NaF (100) deposited on ZnTe (110) by ML-r2SCAN+rVV10 => interface dipole barrier -1.06 eV
LaMg (110) deposited on monoclinic Sr2TiO4 (10-1) by ML-r2SCAN+rVV10 => interface dipole barrier 1.66 eV
VH2 (111) deposited on Si (110), lattice match 2 by ML-r2SCAN+rVV10 => interface dipole barrier -0.37 eV
AlAs (110) deposited on SnO2 (100), lattice match 3 by ML-r2SCAN+rVV10 => interface dipole barrier -0.80 eV
Fm-3m Al(111) on F-43m GaP(100) by ML-r2SCAN+rVV10 => interface dipole barrier -1.18 eV
NbSe2 (0001) deposited on AlInN2 (010) [wurtzite (10-10)] by ML-r2SCAN+rVV10 => interface dipole barrier 0.90 eV
P-3m1 MgBr2(0001) on C2/m NiPS3(001) by ML-r2SCAN+rVV10 => interface dipole barrier -0.05 eV
AlPO4 (0001) deposited on Ca2Si (100) by ML-r2SCAN+rVV10 => interface dipole barrier 2.23 eV